Estimates from a network trained on simulations for known or invented materials (not first-principles results):

crystal; space group; theory; interband imaginary permittivity ε″ at 1 eV
La4Rh2Ag5; #10; ML-r²SCAN; 33.5
CaRu5Al6; #71; ML-r²SCAN; 26.7
Ti3FeIr2; P4/mmm; ML-r²SCAN; 28.6
ScZn2SiPd2Pt2; #83; ML-r²SCAN; 28.0
ScZr12Hf3; #123; ML-r²SCAN; 37.3
Zn5As; #191; ML-r²SCAN; 48.6
Ca3ScNi8; #160; ML-r²SCAN; 43.2
TbAuGa; P-62m; ML-r²SCAN; 32.9
Gd4C2O; #74; ML-r²SCAN; 10.8
MoIr2Pd; Fm-3m; ML-r²SCAN; 72
MgIr2Sn; P4/mmm; ML-r²SCAN; 23.3
Ca5Zr5Si3Sn3O2; #107; ML-r²SCAN; 14.5
LaPt3BAs; #63; ML-r²SCAN; 27.3
Zr6SiSb2; #71; ML-r²SCAN; 36.2
Mg2PaTi2ZnAu2; R3m; ML-r²SCAN; 41.8
Y2Sc3Ga11Sn3Au; #107; ML-r²SCAN; 53.9